| Crystal | Theory | Remark | Valence-band edge of the first layer above that of the second layer [eV] |
|---|---|---|---|
| MgS0.875Te0.125/Hg0.5Cd0.5S interface on a (110) ZnSe substrate | ML-HSE06+SOC | this method failed a lab check | -0.44 |
| Hg0.1875Mg0.8125S/Al0.75Ga0.25As0.875P0.125 on GaAs(110) | ML-HSE06+SOC | this method failed a lab check | -1.64 |
| Hg0.125Mg0.875S/AlAs0.5P0.5 interface on a (001) GaAs substrate | ML-HSE06+SOC | this method failed a lab check | -1.52 |
| AlAs0.9375P0.0625/In0.25Al0.125Ga0.625As interface on a (110) InAs substrate | ML-HSE06+SOC | this method failed a lab check | -0.38 |
| MgSe0.8125S0.1875/GaAs0.625P0.1875Sb0.1875 on GaAs(110) | ML-HSE06+SOC | this method failed a lab check | -2.07 |
| CdTe/Zn0.125Cd0.875Se0.25Te0.75 interface on a (001) CdTe substrate | ML-HSE06+SOC | this method failed a lab check | 0.02 |
| In0.25Ga0.75As0.25Sb0.75/Al0.8125Ga0.1875Sb on InP(001) | ML-HSE06+SOC | this method failed a lab check | 0.25 |
| InAs0.875Sb0.125/In0.25Ga0.75Sb interface on a (110) InAs substrate | ML-HSE06+SOC | this method failed a lab check | -0.57 |
| In0.375Ga0.625As0.625P0.375/In0.25Al0.75As0.8125Sb0.1875 interface on a (001) GaAs substrate | ML-HSE06+SOC | this method failed a lab check | -0.12 |
| AlAs0.5P0.5/In0.1875Al0.8125As0.1875P0.8125 on InP(001) | ML-HSE06+SOC | this method failed a lab check | 0.04 |
| Si0.125Ge0.875/Al0.6875Ga0.3125As interface on a (001) Si0.75Ge0.25 substrate | ML-HSE06+SOC | this method failed a lab check | 0.90 |
| Si0.9375Sn0.0625/Ge interface on a (001) Ge0.875Sn0.125 substrate | ML-HSE06+SOC | this method failed a lab check | -0.41 |
| GaSb/In0.125Al0.875As interface on a (001) In0.25Ga0.75Sb substrate | ML-HSE06+SOC | this method failed a lab check | 0.70 |
| GaAs0.875Sb0.125/In0.125Al0.875As interface on a (001) GaSb substrate | ML-HSE06+SOC | this method failed a lab check | 0.56 |
| In0.375Al0.625As/Cd0.375Mg0.625S0.1875Se0.8125 interface on a (001) InP substrate | ML-HSE06+SOC | this method failed a lab check | 1.23 |
| In0.5Al0.1875Ga0.3125P/GaAs0.5P0.5 interface on a (001) GaAs substrate | ML-HSE06+SOC | this method failed a lab check | -0.43 |
| In0.375Ga0.625As/Al0.125Ga0.875P interface on a (001) In0.875Al0.125As substrate | ML-HSE06+SOC | this method failed a lab check | 0.12 |
| In0.625Ga0.375As0.5625P0.4375/In0.625Ga0.375As interface on a (001) InP substrate | ML-HSE06+SOC | this method failed a lab check | -0.17 |
| Hg0.125Zn0.5Cd0.375S/In0.25Ga0.75As interface on a (001) In0.1875Ga0.8125As substrate | ML-HSE06+SOC | this method failed a lab check | -1.26 |
| GaAs0.625P0.375/In0.625Al0.375P interface on a (001) GaAs substrate | ML-HSE06+SOC | this method failed a lab check | 0.50 |
| In0.5625Al0.4375As/ZnSe interface on a (001) AlAs substrate | ML-HSE06+SOC | this method failed a lab check | 0.88 |
| In0.1875Al0.6875Ga0.125As0.75Sb0.25/InP on AlSb(001) | ML-HSE06+SOC | this method failed a lab check | 0.30 |
| Cd0.625Mg0.375Se/In0.625Ga0.375As0.625P0.375 interface on a (110) GaSb substrate | ML-HSE06+SOC | this method failed a lab check | -1.14 |
| Si0.0625Ge0.9375/Al0.5Ga0.5As0.75Sb0.25 interface on a (001) Si0.375Ge0.625 substrate | ML-HSE06+SOC | this method failed a lab check | 0.41 |